Formula & Symmetry & Case & Method & Remark & Result \\
\hline
zirconium tin oxide (ZrSn$_{2}$O$_{6}$) & P-31m & - & ML-r²SCAN & - & electronic permittivity 4.3 \\
lithium indium chromium oxide (LiInCr$_{4}$O$_{8}$) & P4$_{3}$32 & - & ML-r2SCAN and HSE06 & - & static dielectric constant 10 \\
Fe-Zn-Ga compound Fe$_{2}$ZnGa & I4/mmm & - & ML-r²SCAN & - & plasma frequency 5.2 eV \\
La-Pt-Ga compound LaPt$_{6}$Ga$_{4}$ & P-6m2 & (11-26) slab & ML-r²SCAN & - & work function 4.3 eV \\
chromium copper germanide (CrCu$_{5}$Ge$_{3}$) & Cmcm & - & ML-r²SCAN & - & formation energy 0.1 eV per atom \\
iron aluminum silicide (Fe$_{3}$Al$_{2}$Si$_{4}$) & Pmm2 & - & ML-r²SCAN & - & plasma frequency 3.0 eV \\
TiTe$_{2}$–ML HfS$_{2}$ interface & - & - & ML-r2SCAN+rVV10 with HSE06 band edges & this method failed a lab check & electron barrier 0.3 eV \\
K$_{2}$PdCl$_{4}$(001) contacted by CoSi(100) & - & - & ML-r2SCAN+rVV10 with HSE06 band edges & this method failed a lab check & electron barrier 0.9 eV \\
Pr$_{2}$O$_{2}$S(01-11) contacted by Al(100) & - & - & ML-r2SCAN+rVV10 with HSE06 band edges & this method failed a lab check; 4f levels left out & electron barrier 0.9 eV \\
H$_{19}$C$_{28}$SBr$_{2}$N$_{3}$O$_{3}$ & P2$_{1}$/c & - & ML-r2SCAN+rVV10 & - & hole mass 7 m_e \\
CePrNi$_{7}$Ag$_{7}$Ru$_{7}$F$_{48}$ & P-31c & - & ML-HSE & 4f levels left out & estimated band gap 1.3 eV \\
Al$_{3}$Sc(111)/rutile-structured SnO$_{2}$(101) & - & - & ML-r2SCAN+rVV10 & this method failed a lab check & work of separation 2.9 J/m² \\
amorphous Si$_{0.06}$As$_{0.06}$Te$_{0.7}$Se$_{0.18}$ & - & - & an ML model of a learned potential & - & density 5.2 g/cm³ \\
Ti-Mo compound Ti$_{7}$Mo & R-3m & - & ML-GGA-PBEsol & - & shear modulus 36 GPa \\
Al(OH)$_{3}$ & P2$_{1}$/c & - & ML-r²SCAN & without LO-TO splitting & highest zone-center phonon frequency 3775 cm⁻¹ \\
Cd(HF)(AsF$_{6}$)$_{2}$ & P2$_{1}$/c & (011) slab & ML-r²SCAN & - & surface energy 0.1 J/m² \\
Sr2Zn2O2SeS & P3m1 & N on Se's site, in the growth that favours it most & ML-r2SCAN with HSE06 band edges & further charges may be stable & formation energy with Fermi level in mid gap 2.1 eV \\
potassium bismuth telluride (KBiTe$_{2}$) & P6$_{3}$/mmc & - & ML-r²SCAN & - & electronic permittivity 10 \\
β-(Al$_{0.75}$Ga$_{0.25}$)$_{2}$O$_{3}$/β-Al$_{1.25}$In$_{0.5}$Ga$_{0.25}$O$_{3}$ interface grown on β-Ga$_{2}$O$_{3}$(010) & - & - & an ML model of a dielectric-dependent hybrid + spin-orbit coupling & this method failed a lab check & electron barrier from the first layer into the second -1.1 eV \\
Zn(0001)–ML InSe interface & - & - & ML-r2SCAN+rVV10 & - & unrelaxed work of separation 0.3 J/m² \\
amorphous GaInO$_{x}$ (Ga:In = 63:37) & - & - & ML-r2SCAN+rVV10 & a learned potential made the glass & Young's modulus 114 GPa \\
titanium calcium rhodium hydride (TiCaRh$_{2}$H$_{6}$) & Amm2 & - & ML-r²SCAN & - & estimated band gap 0.0 eV \\
strontium gallium oxide (SrGa$_{4}$O$_{7}$) & C2/c & (100) slab & ML-r²SCAN & - & surface energy 1.2 J/m² \\
NbSnMoAu & Pmma & - & ML-r²SCAN & - & shear modulus 52 GPa \\
Al7InRuAu7 & Imm2 & (152) surface & ML-r²SCAN & - & work function 4.6 eV \\
amorphous Hf$_{0.48}$Ti$_{0.37}$P$_{0.15}$O$_{2.08}$ & - & - & ML-r2SCAN+rVV10 & a learned potential made the glass & density 6.2 g/cm³ \\
LaYSe2F2 & R-3m & - & ML-r²SCAN & - & shear modulus 34 GPa \\
Mg & Fm-3m & isolated Cu impurity & ML-r²SCAN & - & heat of solution from its element 0.3 eV \\
MgTe/Cd0.6875Mg0.3125Te on CdS0.0625Te0.9375(001) & - & - & ML-HSE06 + spin-orbit coupling & this method failed a lab check & hole barrier from the first layer into the second -0.5 eV \\
magnesium beryllium sulfide (MgBeS$_{2}$) & Pna2$_{1}$ & (010) slab, from the bulk band edges & ML-HSE & - & ionization potential 7.1 eV \\
LaLuO$_{3}$/PbHf$_{0.25}$Sn$_{0.75}$O$_{3}$ interface grown on PrScO$_{3}$(001) & - & - & an ML model of a dielectric-dependent hybrid + spin-orbit coupling & this method failed a lab check & hole barrier from the first layer into the second 0.0 eV \\
Pd2Au5 & C2/c & - & ML-r²SCAN & - & shear modulus 32 GPa \\